Predictions of a model fitted to DFT for possibly hypothetical materials (not calculations):

- GeNi3P2Sr3 [Cmc21, orthorhombic]: ML-r2SCAN meta-GGA modulus of rigidity 34.3 GPa
- KRhO2 [C2/c]: ML-r2SCAN meta-GGA (remark: without LO-TO splitting) highest optical phonon frequency at Γ 574 1/cm
- RuAl (110) deposited on Si-terminated RuSi (111): ML-r2SCAN+rVV10 (remark: this method failed a lab check) ideal work of separation (W_sep) 3.71 J/m2
- CuAu (101) deposited on YPO4 (100): ML-r2SCAN+rVV10 (remark: this method failed a lab check) ideal work of separation (W_sep) 0.69 J/m2
- amorphous Ge22Si14Se43S21: ML-r2SCAN meta-GGA (remark: a learned potential made the glass) total dielectric constant (electronic + ionic) 8.1
- PbTiO3/Bi0.5Y0.5GaO3 heterojunction grown on NdScO3(001): an ML model of a dielectric-dependent hybrid + spin-orbit coupling (remark: this method failed a lab check) valence-band edge of PbTiO3 above that of Y0.5Bi0.5GaO3 0.28 eV
- SrZrO3/YInO3 heterojunction grown on SrTiO3(001): an ML model of a dielectric-dependent hybrid + spin-orbit coupling (remark: this method failed a lab check) conduction-band edge of YInO3 above that of SrZrO3 -0.29 eV
- Cs3AsO4 (cesium arsenate) [Pnma, orthorhombic], (011) face, from the bulk band edges: ML-HSE06 hybrid DFT E_vac − E_VBM 5.17 eV
- V3Rh on a ZnTe (001) substrate: ML-r2SCAN with HSE06 band edges (remark: this method failed a lab check) n-type barrier height 1.50 eV
- HfSe2S [P21/m], (001) surface: ML-r2SCAN meta-GGA E_vac − E_VBM 5.77 eV
- melt-quenched amorphous AlSiON (23.9 at.% Al, 15.3 at.% Si, 49.9 at.% O and 11 at.% N): ML-r2SCAN+rVV10 (remark: a learned potential made the glass) density ρ 2.90 g/cm3
- Pt2Si on an AlGaN2 (10-10) substrate: ML-r2SCAN with HSE06 band edges (remark: this method failed a lab check) n-type barrier height 1.60 eV
- AlCa14Co19O43 [P-3, trigonal]: ML-r2SCAN+U and HSE06 high-frequency dielectric constant ε_∞ 4.42
- Ca2PbSe3 [Immm, orthorhombic]: ML-r2SCAN+rVV10 m_e* 0.28 m₀
- Al (111)/1L PdSe2 junction: ML-r2SCAN+rVV10 with HSE06 band edges (remark: this method failed a lab check) n-type barrier height 0.93 eV
- YPS4 (2L): ML-r2SCAN+rVV10 (remark: this method failed a lab check) interfacial work of separation 0.217 J/m2
- Ti2Pd on an InAlP2 (001) substrate: ML-r2SCAN meta-GGA interface energy E_int -0.27 J/m2
- GeO4Pd [C2/m, monoclinic], Gd incorporated on the Pd sublattice (Gd(Pd)): ML-DD-RSH-CAM (remark: further charges may be stable; 4f levels left out) E(-1/0) - E_VBM 1.87 eV
- Hf8ScP3N7 [Pmn21]: ML-r2SCAN meta-GGA resistivity ρ at 300 K 33.1 μΩ cm
- AgCaO8Se2 [C2/m, monoclinic]: ML-r2SCAN meta-GGA E_f -1.13 eV atom⁻¹
- Hf [P63/mmc], dilute Cu solute: ML-r2SCAN meta-GGA enthalpy of dissolution of the solute from its elemental form 0.66 eV
- FNb3O12Pb5 [P63/m, hexagonal]: ML-r2SCAN meta-GGA effective mass (holes) 2.74 m₀
- CLaSnY2 [P4/mmm, tetragonal], (101) face: ML-GGA-PBEsol surface energy 1.21 J/m2
- Zr15Ge2O18 [C2]: ML-r2SCAN+U E_f -2.99 eV atom⁻¹